LaIn3S6 (space group P21/m) / ML-r2SCAN+rVV10 (remark: without LO-TO splitting) / maximum zone-center phonon frequency (no LO-TO splitting) 338 cm^-1
rhombohedral Bi (space group R-3m, no. 166), dilute limit of Zn doping / ML-r2SCAN+rVV10 / solution enthalpy referenced to the pure solute element 0.89 eV
Ag3Zn on amorphous Al2O3 / ML-r²SCAN (remark: a learned potential made the glass; this method failed a lab check) / effective workfunction Φ_eff 3.98 eV
ZnP2S6 (space group C2/c), Mo on Zn's site, in the growth that favours it most / ML-r2SCAN with HSE06 band edges (remark: further charges may be stable) / defect formation energy E^f for a mid-gap Fermi level 1.69 eV
trigonal CaAgTiTaO6 (space group P-3m1, no. 164) / ML-r²SCAN / ε_elec from r2SCAN 5.48
NaIn36S17Se18 (space group Cm) / ML-r2SCAN+rVV10 / E_f -0.64 eV atom⁻¹
Hf in Ag at 750 K / ML-r²SCAN / ΔG_seg (bulk → GB) -0.08 eV
cubic Ir3Ge7(100)/tetragonal CuGaSe2(110) stack / ML-r2SCAN+rVV10 with HSE06 band edges (remark: this method failed a lab check) / n-type SBH 0.60 eV
tetragonal Y25Al6Co4Ge5 (space group I4/mcm, no. 140) / ML-r²SCAN / E_f -0.47 eV atom⁻¹
interface between Hf0.8Ga0.2O1.9 and SiGe3 / ML-r2SCAN with hybrid band edges (remark: a learned potential made the glass; this method failed a lab check) / conduction-edge offset (Hf0.8Ga0.2O1.9 relative to SiGe3) 2.13 eV
cubic YSb(100)/orthorhombic GeF2(101) interface / ML-r2SCAN+rVV10 (remark: this method failed a lab check) / W_sep 0.74 J/m^2
hexagonal CoRu3 (space group P-6m2, no. 187), neutral cobalt vacancy (V(Co)), Co-rich regime / ML-r²SCAN / energy of formation 1.85 eV
Al3Ir on ZrO2, with 4.5 O/nm² at the interface / ML-r²SCAN (remark: a learned potential made the glass; this method failed a lab check) / effective workfunction Φ_eff 3.61 eV
trigonal Cs3NaW2S8 (10-10) surface (space group P-3m1, no. 164), from the bulk band edges / ML-HSE06 / IP 5.61 eV
crystalline IrTa on HfO2 / ML-r²SCAN (remark: a learned potential made the glass; this method failed a lab check) / effective workfunction Φ_eff 4.16 eV
trigonal Sr2Ca2O2SeS (space group P3m1, no. 156), oxygen vacancy (V(O)) / ML-DD-RSH-CAM (remark: further charges may be stable) / donor level (+1/0) above Ev 3.29 eV
monoclinic LaHfO3F (100) surface (space group Cc, no. 9) / ML-r2SCAN+rVV10 / IP 6.30 eV
orthorhombic HfSn3O8 (space group Pmma, no. 51), chromium atom occupying a tin lattice site (Cr(Sn)) / ML-HSE06 (remark: further charges may be stable) / donor level (+1/0) above Ev 0.63 eV
VS (space group P-6m2) / ML-r²SCAN / average linear thermal expansivity at room temperature 10.0 10⁻⁶/K
Bi3Pb on SiO2 / ML-r²SCAN (remark: a learned potential made the glass; this method failed a lab check) / effective workfunction Φ_eff 3.96 eV
Hf (space group P63/mmc), dilute Al solute / ML-r²SCAN / solution enthalpy referenced to the pure solute element -0.63 eV
amorphous Ga26Si6Te59Se9 / ML-r2SCAN+D3 (remark: a learned potential made the glass) / formation energy per atom -0.19 eV atom⁻¹
Bi6OC2 (space group C2/m) / ML-r²SCAN / predicted electronic band gap 0.00 eV
high-temperature Ru2Ge3 (112) surface / ML-r²SCAN / IP 4.79 eV